- BaAcSe₂Sn₂ (P3̄m1, No. 164): ML-r²SCAN C44 27.7 GPa
- La2Ir4InAl3 (I4/mmm): ML-r²SCAN C44 38.8 GPa
- Sc₂ZrNiCu₂Al₃ (Amm2, No. 38): ML-r²SCAN C44 62.3 GPa
- ZnFeNiO3 (P-1): ML-r²SCAN+U C44 49.7 GPa
- Ti4AgRu2Au (R3m): ML-r²SCAN C44 40.6 GPa
- yttrium sulfide (Y₅S₃) (P6₃/mcm, No. 193): ML-r²SCAN C44 43.8 GPa
- yttrium molybdenum germanide (YMoGe₃) (P6₃/mmc, No. 194): ML-r²SCAN C44 57.6 GPa
- lithium strontium bromide (Li₂SrBr₄) (Pnma, No. 62): ML-r²SCAN C44 13.4 GPa